Surrogate-model predictions

compound; method; remark; work of separation [J/m²]
film of ReO3-type ScF3 (110) on rhombohedral KYS2 (10-14); surrogate r2SCAN+rVV10; -; 0.58
film of hexagonal Nb3Se4 (10-10) on tetragonal WSi2 (001); surrogate r2SCAN+rVV10; -; 1.98
film of monoclinic Nb2Se (100) on cubic CoGa (110); surrogate r2SCAN+rVV10; -; 2.19
film of orthorhombic PdGe (101) on tetragonal Li2CN2 (100); surrogate r2SCAN+rVV10; this method failed a lab check: work of separation; 0.67
film of cubic NiMnSb (110) on cubic Laves phase YRh2 (110); surrogate r2SCAN+rVV10; -; 3.17
Fm-3m Ag(110) on Fm-3m Ir(110); surrogate r2SCAN+rVV10; -; 3.17
I4/mmm NbPd3(112) on P42/mnm TaO2(110); surrogate r2SCAN+rVV10; -; 1.88
film of rhombohedral BaTiF6 (10-10) on orthorhombic LiC (011); surrogate r2SCAN+rVV10; -; 0.34